Estimates from a network trained on simulations for real and hypothetical materials (not first-principles results)

| Formula | Space group | Case | Method | Result |
|---|---|---|---|---|
| gadolinium orthosilicate (Gd2SiO5) | P1 | 300 K | ML-r²SCAN | monoisotopic lattice thermal conductivity 2.19 W m-1 K-1 |
| Al4SnSiAs4 | R3m | temperature: 300 | ML-r²SCAN | mean κ_lat at 300 K with no phonon–isotope scattering (r2SCAN phonon BTE) 56 W m-1 K-1 |
| CsCdScS3 | Cmcm | - | ML-r²SCAN | mean κ_lat at 300 K with no phonon–isotope scattering (r2SCAN phonon BTE) 1.61 W m-1 K-1 |
| Ca3(PO4)2 | P21/c | - | ML-r²SCAN | mean κ_lat at 300 K with no phonon–isotope scattering (r2SCAN phonon BTE) 1.66 W m-1 K-1 |
| Sr5N2S2 | C2/m | at 300 K | ML-r²SCAN | monoisotopic lattice thermal conductivity 2.30 W m-1 K-1 |
| BeCaSeS | P3m1 | - | ML-r²SCAN | mean κ_lat at 300 K with no phonon–isotope scattering (r2SCAN phonon BTE) 6.9 W m-1 K-1 |
| K2Al2Sb2O7 | P-3m1 | - | ML-r²SCAN | mean κ_lat at 300 K with no phonon–isotope scattering (r2SCAN phonon BTE) 2.42 W m-1 K-1 |
| SnCu2O3 | C2/c | temperature: 300 | ML-r²SCAN | mean κ_lat at 300 K with no phonon–isotope scattering (r2SCAN phonon BTE) 8.6 W m-1 K-1 |